ML-r²SCAN+U and HSE06 gives YFe7Cu5O17 (space group P-1) a reflectance below the gap of 0.165.